Estimated by a model fitted to DFT

3C-SiC (F-43m), complex of Ga substituting for Si and Te replacing a Si atom
functional: ML-estimated HSE06
binding energy (positive if they attract) (Ga_Si(-1) + Te_Si(+2) → Ga_Si–Te_Si(+1)): 0.86 eV

silicon, silver on the silicon site next to indium on the silicon site
functional: ML-predicted HSE06
charge-neutral pair binding energy: 1.4 eV

monoclinic HfO2 (P21/c), Li at a Hf site next to S at an O site
functional: surrogate HSE06
Fermi-level-dependent binding energy at the host's own trapped hole's level: 3.89 eV

θ-Al2O3, Na at an interstitial site as a nearest neighbour of a vacant Al site
functional: surrogate HSE06
remark: shallow levels aren't counted
0/-1 level, VBM-referenced: 1.16 eV